Q: What does ML-r2SCAN+rVV10 and r2SCAN give for rhombohedral Ba3SmInS6 (R-3c, No. 167)?
A: The m* (hole polaron) is 3.57 mₑ.

Q: What does ML-r2SCAN+rVV10 give for InSi2Bi (C2/m)?
A: The atomisation energy per atom is 3.60 eV atom⁻¹.

Task: estimate the ML-r²SCAN result for hexagonal Ti8Zn13Au8 (P63/mmc, No. 194).
Answer: unscreened Drude plasma energy 2.21 eV

Task: estimate the ML-r²SCAN result for a triclinic Cs3U3Ta2SbO18(1 1 -1) slab (P-1, No. 2).
Answer: energy of occupied surface states above the valence band maximum 0.500 eV

Task: estimate the ML-r²SCAN result for tetragonal Y5Mg4Al (P4/mmm, No. 123).
Answer: TD 317 K

Task: estimate the ML-r2SCAN+rVV10 result for monoclinic AgZnBr3 (C2/m, No. 12) (at T = 300 K).
Answer: κ_lat 0.45 W/(m·K)

Q: What does ML-r²SCAN give for tetragonal SrIn3Si (I4mm, No. 107)?
A: The interband imaginary permittivity ε″ at 0.5 eV is 32.0.

Q: What does ML-r²SCAN give for cubic Na2Ba3Al2F14 (I213, No. 199)?
A: The specific heat at constant volume at 298 K is 0.570 J/(g K).